formula  space group  functional  ionization energy [eV]
(111̄) NiTeSe₄ surface  P2₁/c  ML-r2SCAN+U  5.20
(112̄0) mercury(II) selenide surface  P6₃mc  ML-DFT (r2SCAN)  5.49
(100) MgB₅₀C₂ surface  P4̄  ML-DFT (r2SCAN)  4.71
(201̄) Na₄Ca₃ScPN₆ surface  P2/m  ML-DFT (r2SCAN)  2.08
(011̄) TlCu₃Se₂ surface  P1  ML-r2SCAN+rVV10  4.40
(001) CuCoSiO₄ surface  Cmcm  ML-DFT (r2SCAN)  5.36
(111) LiRaCl₃ surface  Pnma  ML-DFT (r2SCAN)  6.95
(311̄) MgBiO₃ surface  C2/m  ML-DFT (r2SCAN)  5.73
(001) Sr₃TiO₅ surface  I4/mcm  ML-DFT (r2SCAN)  2.97
(001) CsAg₃S₂ surface  C2/m  ML-DFT (r2SCAN)  2.30
(010) Na₂Cd₃GeTe₃Se₂S surface  Cm  ML-r2SCAN+rVV10  5.46
(001) BaWO₃F₂ surface  P2₁/c  ML-DFT (r2SCAN)  7.31